We used a machine-learned model to estimate what the named method would give for every value below; these are not calculations or measurements. Some random noise has been added.

Density functional theory with surrogate r²SCAN+rVV10 puts the separation energy per unit area (after relaxation, impurity kept on the side that minimizes the energy) for the interface between Sn (100) and CoSi (110) (FeSi type) containing 4.9e14 F atoms per square centimetre (remark: this method has passed no lab check, and failed one on pairs that react) at 0.9 J/m^2.
Result for the Pd (001)/Si₃N₄ (0001) (β-silicon nitride structure) interface after the addition of a sheet density of 4.0e14 Ti atoms per cm² (remark: not checked against measurements), surrogate r²SCAN level, work of separation after relaxation: about 2.0 J/m^2.
For the Rh (001)/HfO₂ (100) (polar orthorhombic hafnia structure) interface after the addition of 6.9e14 H atoms per square centimetre (remark: this method failed a lab check: a work of adhesion's change between two substrates), the interfacial work of separation (both surfaces relaxed, impurity retained by the one that binds it more strongly) at the surrogate r²SCAN+rVV10 level of theory is 1.3 J/m^2.
With exchange and correlation described by surrogate r²SCAN+rVV10, the relaxed adhesion energy (work per area to split the interface, minimized over which surface keeps the impurity) for a layer of NiAl (110) on a substrate of Ni₂B (112) (CuAl2 type) with 0.65 ML of C sandwiched between them (remark: this method has passed no lab check, and failed one on pairs that react) is 2.1 J/m^2.
What does surrogate r²SCAN give for the film-substrate work of separation (including relaxation, with the impurity remaining on the surface where it is more stable) of the Co (0001)-on-ZrSiO₄ (100) (zircon type) interface carrying B at an areal density of 12.6 nm^-2 (remark: not checked against measurements)? about 1.3 J/m^2.
The surrogate r²SCAN result for the relaxed work of separation of the W (110)/Ga₂O₃ (100) (β-gallia structure) interface after the addition of Zr at 8.5 atoms per nm² (remark: not checked against measurements) is 2.3 J/m^2.
Surrogate r²SCAN predicts the relaxed interfacial work of separation for the Zn (0001)-on-LaScO₃ (100) (orthorhombic perovskite type) interface carrying 7.3 atoms of B per square nanometre (remark: not checked against measurements) to be 0.7 J/m^2.
If surrogate r²SCAN+rVV10 is used for K (110) on TiC (110) (rock salt type) with N impurities at 9.3e14 cm⁻² trapped beneath the film (remark: this method has passed no lab check, and failed one on pairs that react), the resulting relaxed work of separation (impurity left on the energetically preferred surface) is 1.6 J/m^2.
Method: surrogate r²SCAN; property: work of separation; structure: an overlayer of Mo (110) on La₂SiO₅ (1̄01) (X1 oxyorthosilicate type) with a sheet density of 6.2e14 B atoms per cm² at the buried interface (remark: not checked against measurements); value: about 0.85 J/m^2.
Here the impurity-modified work of separation for the Co (0001)/Si₂N₂O (110) (sinoite type) interface after the addition of F at 1/2 monolayer coverage (remark: not checked against measurements) is given by surrogate r²SCAN as 0.84 J/m^2.
Using surrogate r²SCAN+rVV10, we find that the relaxed adhesion energy (work per area to split the interface, minimized over which surface keeps the impurity) for the Re (0001)/VB (111) (CrB type) interface with F at 10.5 atoms per nm² (remark: this method has passed no lab check, and failed one on pairs that react) is about 1.27 J/m^2.
The surrogate r²SCAN result for the work of separation (relaxed separated slabs minus the joined interface, per unit area, with the impurity on its preferred side) of an interface holding Zr impurities at 5.6e14 cm⁻² between Sn (100) and SiC (112̄0) (4H structure) (remark: not checked against measurements) is 1.99 J/m^2.
The work of separation (relaxed separated slabs minus the joined interface, per unit area, with the impurity on its preferred side) that surrogate r²SCAN assigns to the Ru (0001)/O-terminated PdCoO₂ (0001) (delafossite type) interface after the addition of 4.2 atoms of B per square nanometre (remark: not checked against measurements) is 2.86 J/m^2.
Next is the Cu (001)/Al₂O₃ (112̄0) (corundum structure) interface with a sheet density of 2.8e14 H atoms per cm² (remark: this method failed a lab check: a work of adhesion's change between two substrates), where surrogate r²SCAN+rVV10 puts the work of separation after relaxation at 1.5 J/m^2.
We report the surrogate r²SCAN+rVV10 relaxed adhesion energy (work per area to split the interface, minimized over which surface keeps the impurity) for the Bi (0001)-on-N-terminated TaN (101̄2) (tungsten carbide structure) interface carrying 9.7e14 S atoms per square centimetre (remark: this method has passed no lab check, and failed one on pairs that react) as 0.6 J/m^2.
The surrogate r²SCAN functional places the relaxed work of separation for an interface holding 13.0 atoms/nm² of B between TiAl (101) and CaZrO₃ (001) (orthorhombic perovskite type) (remark: not checked against measurements) at 1.35 J/m^2.
The surrogate r²SCAN data give the relaxed separation work for Ir (111) on In₂O₃ (0001) (corundum structure) with 1.0e15 atoms/cm² of F between them (remark: not checked against measurements) as 0.82 J/m^2.
